| compound | symmetry | case | functional | remark | result |
|---|---|---|---|---|---|
| calcium chromium copper germanide Ca3Cr4Cu4Ge6 | Immm | - | ML-r2SCAN | - | resistivity ρ at 300 K 82 μΩ-cm |
| amorphous In94Sn4Ga2 oxide | - | - | ML-r2SCAN+rVV10 | a learned potential made the glass | gravimetric density 6.86 g cm⁻³ |
| amorphous Si38Ge62 | - | - | ML-r2SCAN+rVV10 | a learned potential made the glass | Young's modulus of elasticity 93 GPa |
| Mg3Sb2SeS5 | P-4m2 | - | ML-r2SCAN+rVV10 | - | direction-averaged coefficient of linear thermal expansion (CLTE) at 300 K 10.8 10⁻⁶/K |
| InGaSb2(100) [zincblende (110)] grown on PtCoO2(0001), coincidence cell 3 | - | - | ML-r2SCAN+rVV10 | this method failed a lab check | separation work 3.58 J/m² |
| Al9O3N7 | R3m | F on O's site | ML-r2SCAN with HSE06 band edges | further charges may be stable | E(−/0) - E_VBM 4.10 eV |
| Al | I41/amd | dilute Ni solute | ML-r2SCAN | - | solution energy relative to the elemental solute -0.89 eV |
| (110)-oriented Ta4W2CN2 surface | Pbcn | - | ML-r2SCAN | - | work function 4.09 eV |
| R-3m B6O(10-11) on R-3m Ca2PI(0001) | - | - | ML-r2SCAN+rVV10 | this method failed a lab check | separation work 0.65 J/m² |
| Ba2TbBi2RuO9 | P1 | at 300 K | ML-r2SCAN | - | lattice thermal conductivity κ_pure of isotopically pure material 1.26 W/m·K |
| LaRh2Ir3 intermetallic | Pna21 | - | ML-r2SCAN | - | modulus of elasticity in shear 86 GPa |
| WAs2Te2 | P3m1 | - | ML-HSE06 | - | predicted energy gap 1.03 eV |